* KZnAlS3 in Cc, (13-3) surface: ML-r²SCAN+rVV10 IP 5.46 eV
* ZnSnN4 (110) surface in Pbam: ML-DFT-r2SCAN IP 5.00 eV
* norbergite-type Al3BO6 (101) surface: ML-DFT-r2SCAN IP 7.08 eV
* CdBa2Sb2 (110) surface in Cmc21: ML-r²SCAN+rVV10 IP 3.40 eV
* Mn2Ni6PbTe3O18 (11-20) surface in P63/m: ML-r²SCAN+U IP 5.53 eV
* InNi3LiO5 (010) surface in C2/m: ML-r²SCAN+U IP 5.10 eV
* HgNa2SiTe4 (100) surface in I-42m: ML-DFT-r2SCAN IP 5.51 eV
* SnLu2K2B4O11 (010) surface in Pm: ML-DFT-r2SCAN IP 4.99 eV
* BiY4O4I (311) surface in Cmmm: ML-DFT-r2SCAN IP 3.55 eV
* Sn5P10O28F14 (101) surface in C2/m: ML-r²SCAN+rVV10 IP 8.38 eV
* C8H17NO8 (1-10) surface in P-1: ML-r²SCAN+rVV10 IP 5.87 eV
* C12H17N4O6P (010) surface in Pmn21: ML-r²SCAN+rVV10 IP 5.40 eV
* B4CO4 in I-4, (101) surface: ML-DFT-r2SCAN IP 7.06 eV
* Ag6W10O33 in P-1, (010) surface: ML-DFT-r2SCAN IP 6.52 eV
* ISe (100) surface in Pnma: ML-r²SCAN+rVV10 IP 5.83 eV
* AlCuP2S6 (001) surface in P21/c: ML-DFT-r2SCAN IP 6.31 eV
* Ga4SiO4 (100) surface in I-4: ML-DFT-r2SCAN IP 5.12 eV
* MgCsBr3 (211) surface in Pm-3m: ML-DFT-r2SCAN IP 6.99 eV
* I2Mg2As3 (10-1) surface in C2/m: ML-r²SCAN+rVV10 IP 4.98 eV
* LiAsSeS (10-2) surface in Pm: ML-r²SCAN+rVV10 IP 5.11 eV
* PdCaF6 (01-12) surface in R-3: ML-r²SCAN+rVV10 IP 9.05 eV
* GaF3 (011) surface in Fddd: ML-DFT-r2SCAN IP 10.27 eV
* NaCo3O6 (001) surface in C2/m: ML-r²SCAN+U+rVV10 IP 4.09 eV
* AlCsSe2 (010) surface in Pna21: ML-DFT-r2SCAN IP 4.62 eV
* ClO2 in Pbca, (001) surface: ML-r²SCAN+rVV10 IP 7.36 eV
* Cu2Nb8O21 in P61, (11-20) surface: ML-DFT-r2SCAN IP 6.08 eV
* Sr2Mg3H10 in C2/m, (31-1) surface: ML-DFT-r2SCAN IP 5.44 eV
* Al2Ge3N4 (010) surface in Pca21: ML-DFT-r2SCAN IP 5.05 eV
* CdCaBaP2 (100) surface in Cmc21: ML-r²SCAN+rVV10 IP 3.82 eV
* ordered MgS0.5Se0.5 (11-20) surface in R3m: ML-DFT-r2SCAN IP 6.43 eV
* TiBa2O4 (001) surface in Pbca: ML-DFT-r2SCAN IP 3.82 eV
* Gd3RuO6 in P21/c, (120) surface: ML-r²SCAN+rVV10 IP 4.08 eV